# Machine-learning estimates for real and hypothetical materials (not calculations)

La₂Hf₆TiIn₃Bi₂C₁₈ (P3m1) | ML-r2SCAN+rVV10 | magnetic moment: 0.00 μB per atom